Formula & Symmetry & System & Theory & Remark & Result \\
\hline
melt-quenched amorphous As$_{16}$Ge$_{32}$Si$_{10}$Te$_{42}$ & - & - & ML-r2SCAN+D3 & a learned potential made the glass & predicted electronic gap not counting tail states 1.06 eV \\
cadmium telluride (100)/4H silicon carbide (0001)A heterointerface & - & - & ML-r2SCAN+rVV10 with HSE06 band edges & - & hole barrier from CdTe into SiC 0.77 eV \\
Sc$_{3}$Au$_{2}$N$_{2}$(0001) surface & R-3m & - & ML-r²SCAN & - & work function Φ 3.93 eV \\
Y$_{2}$PdPtGa$_{4}$ & Amm2 & - & ML-r²SCAN & - & plasma energy ħω_p 4.07 eV \\
In$_{0.5625}$Al$_{0.0625}$Ga$_{0.375}$As/Cd$_{0.375}$Mg$_{0.625}$S$_{0.4375}$Se$_{0.5625}$ heterostructure, coherently strained to (001)-oriented InP & - & - & ML-HSE06 + SOC & this method failed a lab check & hole barrier from In$_{0.5625}$Al$_{0.0625}$Ga$_{0.375}$As into Cd$_{0.375}$Mg$_{0.625}$S$_{0.4375}$Se$_{0.5625}$ 1.55 eV \\
MgRh$_{2}$Sn$_{2}$ & P-3m1 & - & ML-r²SCAN & - & predicted band gap 0.00 eV \\
Sr$_{2}$CaZn$_{4}$Ga$_{3}$(101) surface & P-4m2 & - & ML-r²SCAN & - & specific surface energy 0.83 J/m^2 \\
RbIn(SeO$_{3}$)$_{2}$ & Pnma & - & ML-r²SCAN & - & G 20.9 GPa \\
beryllium oxide (10-10)/cubic cadmium selenide (100) heterointerface & - & - & ML-r2SCAN+rVV10 with HSE06 band edges & - & hole barrier from BeO into CdSe -3.06 eV \\
Pm-3m TmAu(110) on Im-3m W(100), fit 4 & - & - & ML-r2SCAN+rVV10 & this method failed a lab check & work of separation 3.50 J/m^2 \\
Al2CO & P-4m2 & C on Al's site & ML-HSE06 & further charges may be stable & (+1/0) CTL above the VBM 1.58 eV \\
Ca & P6$_{3}$/mmc & isolated Bi impurity & ML-r²SCAN & - & solution energy relative to the elemental solute -2.01 eV \\
PmScSiO5 & P-1 & O migration by the vacancy mechanism, charge: -2, path: the easiest & ML-r2SCAN on a learned potential's paths & - & E$_{mig}$ 0.59 eV \\
melt-quenched amorphous 88SiO$_{2}$-12HfO$_{2}$ (mol%) & - & - & ML-r2SCAN+rVV10 & a learned potential made the glass & elastic modulus 69 GPa \\
Ca$_{5}$AgZn$_{2}$(332) surface & I4/mcm & - & ML-r²SCAN & - & work function Φ 2.92 eV \\
CaTa$_{3}$MnVC$_{5}$ & P-62m & - & ML-r²SCAN & - & B$_{0}$ 209 GPa \\